Estimated by a model fitted to DFT

According to surrogate r2SCAN+rVV10, CuAu(101) on PdCoO2(01−11) (delafossite structure) (remark: this method has passed no lab check, and failed one on pairs that react) has a work of separation of 1.77 J/m².
According to surrogate r2SCAN+rVV10, Ni(100)/NbIr(101) has a work of separation of 5.04 J/m².
At the surrogate r2SCAN+rVV10 level, ZnSnSb₂(101)/CuBSe₂(101) shows a work of separation of 0.99 J/m².
At the surrogate r2SCAN+rVV10 level, CuPd(110)/TiAl-terminated Ti₃AlN(111) (remark: this method has passed no lab check, and failed one on pairs that react) shows a work of separation of 4.42 J/m².
According to surrogate r2SCAN+rVV10, Fm-3m Pt(110) on Pnma Sb2S3(101) (remark: this method failed a lab check: work of separation) has a work of separation of 2.17 J/m².
According to surrogate r2SCAN+rVV10, MgB₂(0001)/Co₂FeAl(110) has a work of separation of 4.82 J/m².
At the surrogate r2SCAN+rVV10 level, TiB(001)/MgSe(100) (remark: this method failed a lab check: work of separation) shows a work of separation of 1.44 J/m².
At the surrogate r2SCAN+rVV10 level, PdTe(0001)/Nb₅Se₄(100) shows a work of separation of 1.23 J/m².
At the surrogate r2SCAN+rVV10 level, Hf₃Te₂(001)/ThP(100) shows a work of separation of 0.68 J/m².
According to surrogate r2SCAN+rVV10, Sm(0001)/Hf₂Ge(101) has a work of separation of 2.63 J/m².
At the surrogate r2SCAN+rVV10 level, LaOS(201)/SnF₃(100) shows a work of separation of 0.98 J/m².
According to surrogate r2SCAN+rVV10, cubic TaN(100)/InSb(100) (remark: this method failed a lab check: work of separation) has a work of separation of 1.08 J/m².
At the surrogate r2SCAN+rVV10 level, Hf₃AlN(010)/WSi₂(101) shows a work of separation of 4.99 J/m².
At the surrogate r2SCAN+rVV10 level, ZrN(100)/LiGa(100) shows a work of separation of 1.48 J/m².
According to surrogate r2SCAN+rVV10, ZrB₁₂(100)/BaSb₂O₆(101̄2) (remark: this method failed a lab check: work of separation) has a work of separation of 2.17 J/m².
At the surrogate r2SCAN+rVV10 level, Fd-3m NdMg2(100) on Im-3m Mo(110) shows a work of separation of 2.85 J/m².
At the surrogate r2SCAN+rVV10 level, PdCu₃(111)/YAg(110) shows a work of separation of 3.07 J/m².
At the surrogate r2SCAN+rVV10 level, F-43m SiC(110) on P212121 BaSiO3(001) shows a work of separation of 1.31 J/m².
At the surrogate r2SCAN+rVV10 level, Pm-3m CsAu(110) on P6/mmm Li3N(10-10) shows a work of separation of 0.44 J/m².
At the surrogate r2SCAN+rVV10 level, YGe(010)/Cu₃Sn(001) shows a work of separation of 2.21 J/m².
According to surrogate r2SCAN+rVV10, Sc₂O₂S(0001)/cubic CsPbBr₃(100) has a work of separation of 0.33 J/m².
At the surrogate r2SCAN+rVV10 level, α-W(110)/RbSmO₂(101̄4) (remark: this method failed a lab check: work of separation) shows a work of separation of 1.2 J/m².
According to surrogate r2SCAN+rVV10, YZn(100)/SrNb₄O₆(001) has a work of separation of 2.14 J/m².
At the surrogate r2SCAN+rVV10 level, Co₂MnSi(111)/Ta(110) shows a work of separation of 4.86 J/m².